Lu₂Ni(SO₄)₂(WO₃)₂ (space group P-1, triclinic), at 300 K by ML-r2SCAN -> isotopically pure lattice thermal conductivity 2.3 W/(m K)
CuMg₆ZnO₈ (space group P4/mmm, tetragonal) by ML-PBEsol -> formation energy -2.3 eV/atom
Na₃Ac₂Pu₂ScS₉ (space group C2/m, monoclinic) by ML-optB88-vdW -> formation energy -2.0 eV/atom
Nd3BeCrSe7 (space group P63) by ML-r2SCAN -> electron effective mass 3 m_e